# Values estimated by a neural network for real and hypothetical materials

| formula | method | remark | conduction band lineup (second layer measured from the first layer) [eV] |
|---|---|---|---|
| junction between Ba0.5Sr0.5Hf0.25Ti0.75O3 and SrZr0.75Ti0.25O3, coherently strained to (001)-oriented SrZr0.5Ti0.5O3 | an ML model of a dielectric-dependent hybrid + spin-orbit coupling | this method failed a lab check | 0.81 |
| LaScO3/KTaO3 on SrHf0.5Sn0.5O3(001) | an ML model of a dielectric-dependent hybrid + spin-orbit coupling | this method failed a lab check | -2.48 |
| junction between K0.5Ag0.5NbO3 and strontium stannate, coherently strained to (001)-oriented NaNbO3 | an ML model of a dielectric-dependent hybrid + spin-orbit coupling | this method failed a lab check | 1.06 |
| Ba0.5Sr0.5Zr0.25Sn0.75O3/PbSnO3 on Ca0.5Pb0.5SnO3(001) | an ML model of a dielectric-dependent hybrid + spin-orbit coupling | this method failed a lab check | -1.04 |
| junction between sodium tantalate and LaAl0.5Sc0.5O3, coherently strained to (001)-oriented SrSnO3 | an ML model of a dielectric-dependent hybrid + spin-orbit coupling | this method failed a lab check | 2.18 |
| junction between yttrium scandate and sodium tantalate, coherently strained to (001)-oriented SrTiO3 | an ML model of a dielectric-dependent hybrid + spin-orbit coupling | this method failed a lab check | -2.69 |
| junction between Sr0.5Pb0.5SnO3 and strontium stannate, coherently strained to (001)-oriented LaScO3 | an ML model of a dielectric-dependent hybrid + spin-orbit coupling | this method failed a lab check | -0.13 |
| LaScO3/SrHfO3 on Sr0.5Pb0.5HfO3(001) | an ML model of a dielectric-dependent hybrid + spin-orbit coupling | this method failed a lab check | -0.23 |
| junction between PbSn0.75Ti0.25O3 and K0.5Na0.5NbO3, coherently strained to (001)-oriented SrTiO3 | an ML model of a dielectric-dependent hybrid + spin-orbit coupling | this method failed a lab check | -0.97 |
| SrZrO3/KTaO3 on KTa0.5Nb0.5O3(001) | an ML model of a dielectric-dependent hybrid + spin-orbit coupling | this method failed a lab check | -1.88 |
| junction between potassium niobate and La0.5Bi0.5LuO3, coherently strained to (001)-oriented LaGaO3 | an ML model of a dielectric-dependent hybrid + spin-orbit coupling | this method failed a lab check | 2.04 |
| β-In0.5Ga1.5O3/β-Al0.25Ga1.75O3 on β-Ga2O3(001) | an ML model of a dielectric-dependent hybrid + spin-orbit coupling | this method failed a lab check | 0.52 |